Machine-learning estimates, not calculations

cubic Y2O3, (F_i + Na_i) complex / ML-hybrid DFT (HSE06) / complex binding energy (> 0 is attractive) for F_i′ + Na_i^• ⇌ (F_i–Na_i)^×: 0.52 eV
alpha-quartz GeO2 [P3121], Cu on Ge's site next to W on Ge's site / ML-predicted hybrid DFT (HSE06) / complex binding energy (> 0 is attractive) for neutral pair from neutral constituents: 4.76 eV
cubic Sc2O3 [Ia-3], (Al_Sc + Ga_O) complex / ML-predicted hybrid DFT (HSE06) / complex binding energy (> 0 is attractive) for neutral pair from neutral constituents: 1.28 eV
2H-AlN, (As_N + Mn_Al) complex / ML-predicted hybrid DFT (HSE06) (remark: shallow levels aren't counted) / (0/1-) thermodynamic transition level above the valence band edge: 3.01 eV
alpha-SnO [P4/nmm], In on Sn's site next to Zr on Sn's site / ML-hybrid DFT (HSE06) / complex binding energy (> 0 is attractive) for Fermi level at the conduction band minimum: 0.02 eV
4H-SiC, (Al_C + Hf_Si) complex / ML-estimated hybrid DFT (HSE06) (remark: shallow levels aren't counted) / (1+/0) thermodynamic transition level above the valence band edge: 0.98 eV
antiferrodistortive SrTiO3, (Al_Sr + Ta_Ti) complex / surrogate hybrid DFT (HSE06) / complex binding energy (> 0 is attractive) for Al_Sr^× + Ta_Ti^• ⇌ (Al_Sr–Ta_Ti)^•: -0.08 eV
monoclinic HfO2, (F_O + Co_i) complex / surrogate hybrid DFT (HSE06) (remark: shallow levels aren't counted) / (3+/2+) thermodynamic transition level above the valence band edge: 2.48 eV
corundum Al2O3 [R-3c], vacancy-mediated P diffusion on the O sublattice, 1+ charge state / ML-predicted DFT (r2SCAN) / migration barrier: 2.76 eV
InGaZnO4 [P2/m], (Mg_In + Sn_Ga) complex, ordered mixed crystal / surrogate hybrid DFT (HSE06) / complex binding energy (> 0 is attractive) for Fermi level at the conduction band minimum: 0.36 eV
wurtzite GaN [P63mc], Al on Ga's site next to As on Ga's site / ML-hybrid DFT (HSE06) (remark: shallow levels aren't counted) / (2+/0) thermodynamic transition level below the conduction band edge: 0.73 eV
bixbyite In2O3 [Ia-3], (Ag_In + O_i) complex / ML-estimated hybrid DFT (HSE06) / complex binding energy (> 0 is attractive) for Ag_In^× + O_i^•• ⇌ (Ag_In–O_i)^••: 0.92 eV